Machine-learning estimates, not calculations

An Al-for-Si substitution paired with a Sb-for-Ge substitution in zinc-blende SiGe (alloy with ordered site occupancy) was studied in surrogate HSE06 hybrid DFT, where its binding energy (neutral defects, > 0 is attractive) equals 1.6 eV.